Surrogate-model predictions

Fm-3m ZrB12(100)/Fm-3m ZrC(100) was studied in ML-predicted r2SCAN+rVV10, where its W_sep equals 3.06 J/m^2. Fm-3m TiN(100)/Cmcm CaTi2O4(010) was studied in ML-predicted r2SCAN+rVV10, where its W_sep equals 1.77 J/m^2. Fd-3m LuIr2(100)/P-3m1 SiTe2(01-11) was studied in ML-predicted r2SCAN+rVV10, where its W_sep equals 2.89 J/m^2. I4/mmm NbPd3(001)/P4/nmm Ta2Se(001) was studied in ML-predicted r2SCAN+rVV10, where its W_sep equals 1.39 J/m^2. Pmmn Ag3Sn(100)/Cmcm SrSn(001) was studied in ML-predicted r2SCAN+rVV10, where its W_sep equals 1.2 J/m^2. Pm-3m Cu3Au(100)/Pnma TiB(101) was studied in ML-predicted r2SCAN+rVV10, where its W_sep equals 3.9 J/m^2. CoSi(110) covered by NiAl(110) was studied in ML-predicted r2SCAN+rVV10 (remark: this method has passed no lab check, and failed one on pairs that react), where its W_sep equals 2.79 J/m^2. P-62m Pt2Ge(10-10)/P6_3/mmc PtSn(10-10) was studied in ML-predicted r2SCAN+rVV10, where its W_sep equals 2.37 J/m^2. Fd-3m LaMg2(111) on Pm-3n Mo3Ga(111) was studied in ML-predicted r2SCAN+rVV10, where its W_sep equals 3.03 J/m^2. Within ML-predicted r2SCAN+rVV10, P6_3/mmc PtSn(10-10)/P4/mbm Ta3B2(111) is found to have a W_sep of 2.9 J/m^2. Within ML-predicted r2SCAN+rVV10, Pm-3n V3Sb(100)/P6/mmm TaB2(10-12) is found to have a W_sep of 4.16 J/m^2. Within ML-predicted r2SCAN+rVV10, Ima2 Sr2In2O5(100) on F-43m InP(100) is found to have a W_sep of 2.72 J/m^2. Sr-terminated SrZrO3(101) covered by NiAl(110) was studied in ML-predicted r2SCAN+rVV10 (remark: this method failed a lab check: a work of adhesion's change between two substrates), where its W_sep equals 1.44 J/m^2. Within ML-predicted r2SCAN+rVV10, Pm-3m HfRu(110)/Pnma BeAl2O4(100) (remark: this method failed a lab check: work of separation) is found to have a W_sep of 2.64 J/m^2. Fm-3m ScS(100)/Pnnm CaCl2(010) was studied in ML-predicted r2SCAN+rVV10 (remark: this method failed a lab check: work of separation), where its W_sep equals 0.3 J/m^2. Fm-3m NbN(100) on Pm-3m MgAu(111) was studied in ML-predicted r2SCAN+rVV10, where its W_sep equals 1.47 J/m^2. Within ML-predicted r2SCAN+rVV10, P6_3/mmc Cd(0001)/Cmmm BiTi8O7(010) is found to have a W_sep of 1 J/m^2. Within ML-predicted r2SCAN+rVV10, Fm-3m HfN(100) on I4/mmm WSi2(110) is found to have a W_sep of 2.71 J/m^2. Pm-3m PrHg(111)/I4/mmm WSi2(110) was studied in ML-predicted r2SCAN+rVV10, where its W_sep equals 2.48 J/m^2. Pm-3m LuMg(100)/F-43m InAs(100) was studied in ML-predicted r2SCAN+rVV10 (remark: this method failed a lab check: work of separation), where its W_sep equals 3.04 J/m^2. Within ML-predicted r2SCAN+rVV10, Fm-3m Au(110)/P6_3/mmc Ru2B3(10-11) is found to have a W_sep of 2.84 J/m^2. Within ML-predicted r2SCAN+rVV10, P6_3/mmc Ru(10-10)/I4/mcm Ta2B(001) is found to have a W_sep of 6 J/m^2. Within ML-predicted r2SCAN+rVV10, F-43m CdS(110)/Cmm2 V2MoO8(010) is found to have a W_sep of 0.69 J/m^2. Ta-terminated ε-TaN-type TaN(0001) covered by Fe(110) was studied in ML-predicted r2SCAN+rVV10 (remark: this method has passed no lab check, and failed one on pairs that react), where its W_sep equals 5.6 J/m^2. R-3m KNdTe2(10-14)/Pnma SrCaSi(100) was studied in ML-predicted r2SCAN+rVV10, where its W_sep equals 0.74 J/m^2. Within ML-predicted r2SCAN+rVV10, C2/m MgV2O6(001)/P2_1/c HfO2(10-1) is found to have a W_sep of 1.82 J/m^2. Within ML-predicted r2SCAN+rVV10, Pm-3m Ni3Ge(100)/Fm-3m SrCl2(111) (remark: this method failed a lab check: work of separation) is found to have a W_sep of 0.86 J/m^2. Pbcn FeAl3Si2(110)/P6/mmm YCu5(10-10) was studied in ML-predicted r2SCAN+rVV10, where its W_sep equals 2.75 J/m^2. Within ML-predicted r2SCAN+rVV10, P4/mmm TiAl(001)/R-3 ZnSnF6(01-12) (remark: this method failed a lab check: work of separation) is found to have a W_sep of 3.46 J/m^2. Within ML-predicted r2SCAN+rVV10, Rh(001) on TaN-ended TaN(11−21) (ε-TaN structure) (remark: this method has passed no lab check, and failed one on pairs that react) is found to have a W_sep of 4.33 J/m^2. RuSi(110) covered by V(110) was studied in ML-predicted r2SCAN+rVV10 (remark: this method has passed no lab check, and failed one on pairs that react), where its W_sep equals 4.65 J/m^2. P3_221 SiO2(10-10)/P2_1/c TaON(100) was studied in ML-predicted r2SCAN+rVV10, where its W_sep equals 3.56 J/m^2.